{"formula": "Ge–In0.25Al0.75As0.25P0.75 heterointerface, coherently strained to (001)-oriented GaAs", "xc": "ML-HSE06 + SOC", "remark": "this method failed a lab check", "hole barrier from the first layer into the second [eV]": 1.33}
{"formula": "La9In13Ag4Rh2", "sg": "P-3m1", "xc": "ML-r2SCAN meta-GGA", "predicted band gap [eV]": 0.00}
{"formula": "Rb2HfAs2S6", "sg": "P-3", "case": "(0001) slab", "xc": "ML-r²SCAN+rVV10", "ionization energy [eV]": 3.96}
{"formula": "TiSi2O6", "sg": "C2/c", "case": "(11-1) slab, from the bulk band edges", "xc": "ML-HSE06 hybrid DFT", "ionization energy [eV]": 9.65}